Formula	Symmetry	Method	Remark	Result
a-Se<sub>63</sub>As<sub>19</sub>Te<sub>18</sub>	-	ML-r2SCAN with HSE06's shift	a learned potential made the glass; this method failed a lab check	estimated Tauc-plot optical bandgap 1.12 eV
H dissolved in W at 700 K	-	ML-r2SCAN	-	grain boundary segregation free energy -1.40 eV
La<sub>3</sub>Sc<sub>9</sub>Zn<sub>6</sub>Ag<sub>2</sub>As<sub>12</sub>	Cmcm	ML-r2SCAN	-	Drude plasma frequency 2.02 eV
Ca2Pd2La3	C2/m	ML-r2SCAN	-	Drude plasma frequency 2.28 eV